Within ML-HSE06 + spin-orbit coupling, the Ga0.8125In0.1875P–GaAs heterointerface grown on Al0.625Ga0.375P(110) (remark: this method failed a lab check) is found to have a valence-band offset (In0.1875Ga0.8125P minus GaAs) of -0.65 eV.
Na5NpO6 (C2/m, No. 12) was studied in ML-r2SCAN meta-GGA, where its hole effective mass equals 4.9 m0.